crystal	method	remark	ideal work of separation [J m⁻²]
monoclinic As₂Te₃(100) covered by orthorhombic ZrSi₂(010)	ML-r2SCAN+rVV10	this method failed a lab check	1.8
P21/c LaVO4(010) on Fm-3m TbAs(100)	ML-r2SCAN+rVV10	this method failed a lab check	0.8
P63/mmc InSe(0001) on F-43m AgI(110)	ML-r2SCAN+rVV10	this method failed a lab check	0.2
cubic ZnSe(111)A covered by orthorhombic BaI₂(001)	ML-r2SCAN+rVV10	this method failed a lab check	0.5
P4/mmm MnIr(110) on P63/m LaBr3(11-20)	ML-r2SCAN+rVV10	this method failed a lab check	0.7
tetragonal Pt₂Si(112) covered by cubic YbHg(100)	ML-r2SCAN+rVV10	this method failed a lab check	3.2
cubic ZnSe(110) covered by cubic Lu₂Sn₂O₇(110)	ML-r2SCAN+rVV10	this method failed a lab check	0.6
tetragonal ZnSnP₂(101) covered by hexagonal Mg(101̄0)	ML-r2SCAN+rVV10	this method failed a lab check	1.4
hexagonal MoTe₂(0001) covered by cubic HfN(100)	ML-r2SCAN+rVV10	this method failed a lab check	1.1
tetragonal Cu₂ZnSiTe₄(001) covered by cubic BaZrO₃(110)	ML-r2SCAN+rVV10	this method failed a lab check	0.7
monoclinic CuAl(101̄) covered by orthorhombic Y₃Ge₄(001)	ML-r2SCAN+rVV10	this method failed a lab check	2.2
hexagonal CdSe(112̄0) covered by cubic Sr₃SnO(110)	ML-r2SCAN+rVV10	this method failed a lab check	1.0
hexagonal TiB₂(101̄1) covered by hexagonal Ti₂AlN(0001)	ML-r2SCAN+rVV10	this method failed a lab check	5.0
cubic ScAs(100) covered by hexagonal RhTe(101̄1)	ML-r2SCAN+rVV10	this method failed a lab check	1.2
orthorhombic PbZrO₃(011) covered by orthorhombic PtGe(011)	ML-r2SCAN+rVV10	this method failed a lab check	1.1
I4/mmm TiAl3(001) on P41212 TeO2(101)	ML-r2SCAN+rVV10	this method failed a lab check	3.5